Values estimated by a neural network for materials that may not exist (not calculations):

At the ML-r2SCAN+rVV10 with HSE06 band edges level, InNbO4(010) deposited on MgPdF6(01-12) shows a valence-band offset (InNbO4 minus MgPdF6) of 2.25 eV.
At the ML-r2SCAN+rVV10 with HSE06 band edges level, Cu2GeSe3(010) deposited on MgTe2(110) shows a valence-band offset (Cu2GeSe3 minus MgTe2) of 0.39 eV.
According to ML-r2SCAN+rVV10 with HSE06 band edges, hexagonal CuAlO2(10-10) deposited on Y3TaO7(010) has a valence-band offset (CuAlO2 minus Y3TaO7) of 0.84 eV.
According to ML-r2SCAN+rVV10 with HSE06 band edges, KMgF3(110) deposited on GaAs(110) has a valence-band offset (KMgF3 minus GaAs) of -6.63 eV.
According to ML-r2SCAN+rVV10 with HSE06 band edges, 4H SiC(11-20) deposited on ZnO(11-20) has a valence-band offset (SiC minus ZnO) of 1.58 eV.
According to ML-r2SCAN+rVV10 with HSE06 band edges, P42/mnm MgF2(101) on P63/mmc MoTe2(0001) has a valence-band offset (MgF2 minus MoTe2) of -5.35 eV.
According to ML-r2SCAN+rVV10 with HSE06 band edges, R-3m B(01-12) on P63/mmc MoTe2(0001) has a valence-band offset (B minus MoTe2) of 0.17 eV.
At the ML-r2SCAN+rVV10 with HSE06 band edges level, TlSbTe2(0001) deposited on trigonal La2O3(0001) shows a valence-band offset (TlSbTe2 minus La2O3) of 2.54 eV.
According to ML-r2SCAN+rVV10 with HSE06 band edges, KZnF3(110) deposited on Bi2TeO5(100) has a valence-band offset (KZnF3 minus Bi2TeO5) of -2.16 eV.
At the ML-r2SCAN+rVV10 with HSE06 band edges level, AlInAs2(100) [zincblende (110)] deposited on SrCO3(100) shows a valence-band offset (AlInAs2 minus SrCO3) of 3.48 eV.
According to ML-r2SCAN+rVV10 with HSE06 band edges, trigonal SiO2(10-10) deposited on RbPrSe2(0001) (remark: 4f levels left out) has a valence-band offset (SiO2 minus RbPrSe2) of -5.42 eV.
According to ML-r2SCAN+rVV10 with HSE06 band edges, P42/mnm MgF2(101) on C2/m HgCdO2(100) has a valence-band offset (MgF2 minus HgCdO2) of -3.60 eV.
At the ML-r2SCAN+rVV10 with HSE06 band edges level, F-43m GaP(100) on I-42m Cu2ZnGeSe4(001) shows a valence-band offset (GaP minus Cu2ZnGeSe4) of 0.50 eV.
According to ML-r2SCAN+rVV10 with HSE06 band edges, PbF2(111) deposited on AlN(0001)A has a valence-band offset (PbF2 minus AlN) of -0.69 eV.
At the ML-r2SCAN+rVV10 with HSE06 band edges level, cubic ZrO2(110) deposited on KBiS2(10-11) shows a valence-band offset (ZrO2 minus KBiS2) of -1.49 eV.
According to ML-r2SCAN+rVV10 with HSE06 band edges, RbHoS2(0001) deposited on Sb2TeSe2(0001) (remark: 4f levels left out) has a valence-band offset (RbHoS2 minus Sb2TeSe2) of 0.57 eV.
According to ML-r2SCAN+rVV10 with HSE06 band edges, LiF(100) deposited on TeO3(0001) has a valence-band offset (LiF minus TeO3) of -0.25 eV.
At the ML-r2SCAN+rVV10 with HSE06 band edges level, Ba2ZrO4(001) deposited on monoclinic ZrO2(111) shows a valence-band offset (Ba2ZrO4 minus ZrO2) of 0.96 eV.
At the ML-r2SCAN+rVV10 with HSE06 band edges level, CaSe(100) deposited on BeSe(110) shows a valence-band offset (CaSe minus BeSe) of 0.66 eV.
According to ML-r2SCAN+rVV10 with HSE06 band edges, YOF(01-12) deposited on BP(111)A, fit 2 has a valence-band offset (YOF minus BP) of -3.31 eV.
At the ML-r2SCAN+rVV10 with HSE06 band edges level, ZnSnP2(101) deposited on Ba2NF(10-14) shows a valence-band offset (ZnSnP2 minus Ba2NF) of 0.14 eV.
At the ML-r2SCAN+rVV10 with HSE06 band edges level, Fm-3m SrF2(110) on Pnma SrCO3(001) shows a valence-band offset (SrF2 minus SrCO3) of -2.47 eV.
At the ML-r2SCAN+rVV10 with HSE06 band edges level, AlInN2(010) [wurtzite (10-10)] deposited on CdTe(110) shows a valence-band offset (AlInN2 minus CdTe) of -0.93 eV.
According to ML-r2SCAN+rVV10 with HSE06 band edges, K3Sb(0001) deposited on BaAgSb(10-12) has a valence-band offset (K3Sb minus BaAgSb) of -0.89 eV.
At the ML-r2SCAN+rVV10 with HSE06 band edges level, P-3m1 SrMg2As2(10-11) on Cmcm Ta3N5(110) shows a valence-band offset (SrMg2As2 minus Ta3N5) of 1.44 eV.
According to ML-r2SCAN+rVV10 with HSE06 band edges, ScAlO3(100) deposited on SnO2(100), fit 2 has a valence-band offset (ScAlO3 minus SnO2) of -0.15 eV.
According to ML-r2SCAN+rVV10 with HSE06 band edges, CuAlSe2(110) deposited on Rb2PtC2(11-20) has a valence-band offset (CuAlSe2 minus Rb2PtC2) of -0.97 eV.
At the ML-r2SCAN+rVV10 with HSE06 band edges level, HfSiO4(100) deposited on ZnSnAs2(110) shows a valence-band offset (HfSiO4 minus ZnSnAs2) of -4.08 eV.
According to ML-r2SCAN+rVV10 with HSE06 band edges, Ba2HfS4(001) deposited on rhombohedral InSe(0001) has a valence-band offset (Ba2HfS4 minus InSe) of 0.52 eV.
According to ML-r2SCAN+rVV10 with HSE06 band edges, LiF(100) deposited on LiRhO2(0001) has a valence-band offset (LiF minus LiRhO2) of -4.54 eV.
At the ML-r2SCAN+rVV10 with HSE06 band edges level, LiBr(100) deposited on TiS3(001), fit 2 shows a valence-band offset (LiBr minus TiS3) of -1.17 eV.
According to ML-r2SCAN+rVV10 with HSE06 band edges, P-4m2 Ga2AsP(001) [zincblende (100)] on Fm-3m K2PtCl6(110) has a valence-band offset (Ga2AsP minus K2PtCl6) of 2.24 eV.